Neural-network predictions for materials that may not exist (not first-principles results):

V_Ca in Ca3Ga2Ge3O12 garnet (optimal growth conditions for forming the defect) was studied in ML-r2SCAN with HSE06 band edges (remark: further charges may be stable), where its ΔHf (EF = E_VBM + Eg/2) equals 2.61 eV.
Within ML-r2SCAN+rVV10 with HSE06 band edges, Mg_i in trigonal As2 Ba1 Mg2 (space group P-3m1) (optimal growth conditions for forming the defect) (remark: further charges may be stable) is found to have a ΔHf (EF = E_VBM + Eg/2) of 0.36 eV.
Within an ML model of the study of a defect (r2SCAN, against HSE06's band edges), H_i in monoclinic Si3 Sn1 (space group C2) (remark: further charges may be stable) is found to have a defect formation energy E_f (EF at midgap, most favorable chemical potentials) of 1.66 eV.
Within ML-r2SCAN with HSE06 band edges, Al on Zn's site in Mg2ZnS3 (space group Cc) (in the growth that favours it most) (remark: further charges may be stable) is found to have a ΔHf (EF = E_VBM + Eg/2) of -0.58 eV.
Within ML-r2SCAN with HSE06 band edges, Li_Zn in rhombohedral O3 Sn1 Zn1 (space group R-3) (optimal growth conditions for forming the defect) (remark: further charges may be stable) is found to have a ΔHf (EF = E_VBM + Eg/2) of 1.28 eV.
Within ML-r2SCAN with HSE06 band edges, N_i in orthorhombic Al1 O6 Y3 (space group Cmc2_1) (optimal growth conditions for forming the defect) (remark: further charges may be stable) is found to have a ΔHf (EF = E_VBM + Eg/2) of 4.98 eV.
P_As in skutterudite IrAs3 (optimal growth conditions for forming the defect) was studied in ML-r2SCAN with HSE06 band edges (remark: further charges may be stable), where its ΔHf (EF = E_VBM + Eg/2) equals 0.01 eV.
H_i in orthorhombic B1 C2 N1 (space group Pmm2) was studied in an ML model of the study of a defect (r2SCAN+rVV10, against HSE06's band edges) (remark: further charges may be stable), where its defect formation energy E_f (EF at midgap, most favorable chemical potentials) equals 5.13 eV.
Within ML-r2SCAN with HSE06 band edges, Si_B in tetragonal B1 Cu2 In1 Se4 (space group I-4) (optimal growth conditions for forming the defect) (remark: further charges may be stable) is found to have a ΔHf (EF = E_VBM + Eg/2) of 0.86 eV.
Zn_Sb in half-Heusler YNiSb (optimal growth conditions for forming the defect) was studied in ML-r2SCAN with HSE06 band edges (remark: further charges may be stable), where its ΔHf (EF = E_VBM + Eg/2) equals 1.56 eV.
Pb_Tl in orthorhombic H4 K1 Tl1 (space group Pbcm) was studied in an ML model of the study of a defect (r2SCAN, against HSE06's band edges, with one trapped carrier's self-interaction removed) (remark: further charges may be stable), where its defect formation energy E_f (EF at midgap, most favorable chemical potentials) equals 0.42 eV.
Within ML-r2SCAN with HSE06 band edges, interstitial Au in HfO2 (space group Pca21) (in the growth that favours it most) (remark: further charges may be stable) is found to have a ΔHf (EF = E_VBM + Eg/2) of 6.29 eV.
As_Se in cubic Na2 Se1 (space group Fm-3m) (optimal growth conditions for forming the defect) was studied in ML-r2SCAN+rVV10 with HSE06 band edges (remark: further charges may be stable), where its ΔHf (EF = E_VBM + Eg/2) equals 0.85 eV.
Within ML-r2SCAN with HSE06 band edges, Sr_Be in tetragonal Ag2 Be1 S4 Si1 (space group I-4) (optimal growth conditions for forming the defect) (remark: further charges may be stable) is found to have a ΔHf (EF = E_VBM + Eg/2) of 1.92 eV.
Li_Zn in tetragonal Be1 Se4 Zn3 (space group I-42m) (optimal growth conditions for forming the defect) was studied in ML-r2SCAN with HSE06 band edges (remark: further charges may be stable), where its ΔHf (EF = E_VBM + Eg/2) equals -0.28 eV.
Within ML-r2SCAN with HSE06 band edges, Te_P in orthorhombic Hg1 P2 (space group Pna2_1) (optimal growth conditions for forming the defect) (remark: further charges may be stable) is found to have a ΔHf (EF = E_VBM + Eg/2) of 1.09 eV.